Values estimated by a neural network for possibly hypothetical materials (not first-principles results)

amorphous germanium-selenium-sulfur (19 at.% Ge, 20 at.% Se and 61 at.% S) by ML-r2SCAN with HSE06's shift (remark: a learned potential made the glass; this method failed a lab check) -> estimated E_g (Tauc) 2.2 eV
amorphous Ta₂₇Pb₂.₇O₇₀.₃ by ML-r2SCAN with HSE06's shift (remark: a learned potential made the glass; this method failed a lab check) -> estimated E_g (Tauc) 4.5 eV